# Neural-network predictions for real and hypothetical materials

ML-r²SCAN gives KLiLaCoF₈ (P1̄) a gap slope with pressure of -6 meV/GPa.
ML-r2SCAN+rVV10 and r2SCAN gives ordered Bi₂S₁.₅Se₁.₅ (R3m) an electron polaron mass of 0.247 m_e.
ML-r²SCAN gives Y3Al2Ag (Cmmm) a colour CIELAB (L*) of 79.9.
ML-r2SCAN+rVV10 and r2SCAN gives Ba₂Mn₃Zn₃S₈ (P2₁/c) an elastic constant (C12) of 36 GPa.